Neural-network predictions for real and hypothetical materials

| Formula | Symmetry | System | Method | Remark | (+1/0) CTL above the VBM [eV] |
|---|---|---|---|---|---|
| Pb₃GeO₅ | P2₁ | gallium atom occupying a germanium lattice site | ML-r2SCAN with HSE06 band edges | further charges may be stable | 0.3 |
| CaAl4S7 | Pmn21 | Tb on Ca's site | ML-HSE | further charges may be stable; 4f levels left out | 3.6 |
| K₃IO₅ | Cmcm | selenium atom occupying an oxygen lattice site | ML-DD-RSH-CAM | further charges may be stable | 3.6 |
| barium hexafluorohafnate (BaHfF₆) | Cmme | sulfur atom occupying a fluorine lattice site | ML-HSE | further charges may be stable | 4.2 |
| zirconium(IV) nitride (Zr₃N₄) | I4̄3d | niobium atom occupying a zirconium lattice site | ML-r2SCAN with HSE06 band edges | further charges may be stable | 1.6 |
| yttrium pentaphosphide (YP₅) | P2₁/m | nitrogen atom occupying a phosphorus lattice site | ML-HSE | further charges may be stable | 0.0 |
| ZnB2GeN4 | I-42m | B on Ge's site | ML-DD-RSH-CAM | further charges may be stable | 0.6 |
| ordered GaSb₀.₈₇₅P₀.₁₂₅ | F4̄3m | phosphorus-on-gallium antisite defect | ML-HSE | further charges may be stable | 0.4 |
| manganese zinc mercury telluride (Mn₉Zn₃Hg₄Te₁₆) | P4̄m2 | zinc self-interstitial | ML-HSE | further charges may be stable | 1.1 |
| magnesium gold fluoride (MgAu₂F₈) | P2₁/c | fluorine-site vacancy | ML-r2SCAN with HSE06 band edges | further charges may be stable | 1.4 |
| Mg3CrN4 | Pmn21 | Cr vacancy | ML-r2SCAN with HSE06 band edges | further charges may be stable | 2.4 |
| AGGS (AgGaGeS₄) | I4̄ | boron atom occupying a gallium lattice site | ML-HSE | further charges may be stable | 0.0 |
| RuW2Se4 | P-1 | F on Se's site | ML-r2SCAN+rVV10 with HSE06 band edges | further charges may be stable | 0.7 |
| rock salt magnesium oxide | - | boron atom occupying a magnesium lattice site | ML-HSE | further charges may be stable | 5.8 |
| molybdenum diselenide (MoSe₂) | P6₃/mmc | niobium atom occupying a molybdenum lattice site | ML-r2SCAN+rVV10 with HSE06 band edges | further charges may be stable | 0.0 |
| rubidium lithium zirconium sulfide (RbLiZrS₃) | P2₁/m | sulfur-on-zirconium antisite defect | ML-r2SCAN+rVV10 with HSE06 band edges | further charges may be stable | 0.7 |
| cesium samarium manganese selenide (CsSmMnSe₃) | Cmcm | manganese-on-cesium antisite defect | ML-r2SCAN+rVV10 with HSE06 band edges | further charges may be stable; 4f levels left out | 1.2 |
| molybdenum trioxide (MoO₃) | Ama2 | hydrogen interstitial defect | ML-HSE | further charges may be stable | 2.7 |
| magnesium molybdate (MgMoO₄) | C2/m | nitrogen atom occupying an oxygen lattice site | ML-HSE | further charges may be stable | 0.9 |
| CH₁₀InFN₂O₆As₂ | Cmcm | oxygen-site vacancy | ML-r2SCAN+rVV10 with HSE06 band edges | further charges may be stable | 2.2 |
| bismuth indium gallium sulfide (BiIn₂GaS₆) | P2₁/m | silicon atom occupying a gallium lattice site | ML-r2SCAN+rVV10 with HSE06 band edges | further charges may be stable | 2.6 |
| ordered In₀.₅Ga₀.₅N | I4̄2d | oxygen atom occupying a nitrogen lattice site | ML-r2SCAN with HSE06 band edges | further charges may be stable | 1.5 |
| In2Se3 | Cc | F on Se's site | ML-r2SCAN+rVV10 with HSE06 band edges | further charges may be stable | 1.3 |
| Ta2Pd3Se8 | Pbam | Fe on Pd's site | ML-HSE | further charges may be stable | 0.4 |
| ordered In₀.₅Al₁.₅O₃ | P2/m | aluminum-on-indium antisite defect | ML-r2SCAN with HSE06 band edges | further charges may be stable | 0.9 |
| cooperite (platinum(II) sulfide) | - | nitrogen atom occupying a sulfur lattice site | ML-r2SCAN with HSE06 band edges | further charges may be stable | 0.2 |
| tungsten zirconium sulfide (WZrS₄) | P6̄m2 | zirconium-site vacancy | ML-r2SCAN+rVV10 with HSE06 band edges | further charges may be stable | 0.0 |
| lanthanum niobate (LaNbO₄) | C2/c | silicon atom occupying an oxygen lattice site | ML-r2SCAN with HSE06 band edges | further charges may be stable | 3.5 |
| magnesium beryllium tin arsenide (MgBeSn₂As₄) | I4̄ | tin-site vacancy | ML-r2SCAN with HSE06 band edges | further charges may be stable | 0.1 |
| CaY₂Si₂S₈ | Cc | sulfur-on-silicon antisite defect | ML-r2SCAN+rVV10 with HSE06 band edges | further charges may be stable | 1.2 |
| sodium tungsten oxide (Na₄WO₅) | P1̄ | praseodymium atom occupying a sodium lattice site | ML-HSE | further charges may be stable; 4f levels left out | 4.4 |
| TiO2 | I41/amd | interstitial Li | ML-r2SCAN with HSE06 band edges | further charges may be stable | 3.6 |